Machine-learning estimates for possibly hypothetical materials (not first-principles results):

## β-AlGaO3/β-In0.5Al1.5O3 heterostructure, pseudomorphic on β-Al1.25Ga0.75O3(010)
an ML model of a dielectric-dependent hybrid + spin-orbit coupling results
remark: this method failed a lab check
conduction-band offset (β-Al1.5In0.5O3 minus β-AlGaO3): -0.44 eV

## La0.54Te0.18Zr0.16Sc0.12O1.67 glass
ML-r2SCAN+rVV10 results
remark: a learned potential made the glass
density ρ: 5.76 g/cm3